# Properties predicted by machine learning for possibly hypothetical materials

Task: estimate the ML-HSE06 result for the LiGdSe2 (10-14) surface (R-3m, no. 166) (from the bulk band edges).
Answer: electron affinity 3.16 eV